| compound | space group | method | remark | result |
|---|---|---|---|---|
| InRh2P2 (103) | I4/mmm, no. 139 | ML-r²SCAN | - | work function 4.61 eV |
| I4/mmm In(101) on F-43m SiGe(110) | - | ML-r2SCAN+rVV10 with HSE06 band edges | this method failed a lab check | Schottky barrier to the conduction band 0.85 eV |